Estimates, from a fitted model

Each compound, then its ML-estimated Debye temperature Θ_D [K]
PtHgIn, 187
EuFe2Si2, 365
orthorhombic Ti3SiO (Cmcm, #63), 553
Ti3Al0.8Ga0.2, 474
BiCdK, 144
Zr3GeC2, 560
NdTlSe2, 178
KNdPt4, 238